Properties predicted by machine learning

ML-HSE predicts that cubic SnGa4Te4 (space group I-43m) has a predicted band gap of 1.5 eV.
ML-DD-RSH-CAM gives F on Te's site in TeSO4 (space group Cc) (remark: further charges may be stable) a (+1/0) CTL above the VBM of 1.8 eV.